Machine-learning estimates, not calculations

Q: What does ML-estimated r2SCAN+rVV10 give for fcc Co(100) on top of trigonal Pd3P2S8(0001) (remark: this method failed a lab check: work of separation)?
A: The work of separation is 1.01 J/m².

Q: What does ML-estimated r2SCAN+rVV10 give for cubic NaBr(110) on top of tetragonal MnF2(100)?
A: The work of separation is 0.38 J/m².

Q: What does ML-estimated r2SCAN+rVV10 give for hexagonal Pt2Ge(10-10) on top of cubic V3Sn(100)?
A: The work of separation is 4.28 J/m².

Q: What does ML-estimated r2SCAN+rVV10 give for cubic LuMg(110) on top of rhombohedral MgB9N(10-11) (remark: this method failed a lab check: work of separation)?
A: The work of separation is 3.5 J/m².

Q: What does ML-estimated r2SCAN+rVV10 give for P63/mmc V2GaC(0001) on Pm-3m Ti3AlC(100)?
A: The work of separation is 4.64 J/m².

Q: What does ML-estimated r2SCAN+rVV10 give for Pm-3m LuMg(110) on P-4m2 InGaAs2(100) [zincblende (110)] (remark: this method failed a lab check: work of separation)?
A: The work of separation is 2.04 J/m².

Task: estimate the ML-estimated r2SCAN+rVV10 result for cubic Ca(100) on top of defect chalcopyrite ZnIn2Se4(100) (remark: this method failed a lab check: work of separation).
Answer: work of separation 2.58 J/m²

Q: What does ML-estimated r2SCAN+rVV10 give for Ba(110) on MgWO4(010) (wolframite structure) (remark: this method failed a lab check: a work of adhesion's change between two substrates)?
A: The work of separation is 1.07 J/m².

Task: estimate the ML-estimated r2SCAN+rVV10 result for cubic HfB12(100) on top of cubic LaSn3(100).
Answer: work of separation 2.18 J/m²

Q: What does ML-estimated r2SCAN+rVV10 give for hexagonal Hf(0001) on top of rhombohedral Ba3As2O8(0001) (remark: this method failed a lab check: work of separation)?
A: The work of separation is 0.57 J/m².

Task: estimate the ML-estimated r2SCAN+rVV10 result for CsCl-type NdCd(110) on top of rhombohedral B13C2(0001).
Answer: work of separation 3.04 J/m²

Q: What does ML-estimated r2SCAN+rVV10 give for the Ta2O5(100)–Hf(0001) interface (remark: this method failed a lab check: a work of adhesion's change between two substrates)?
A: The work of separation is 2.95 J/m².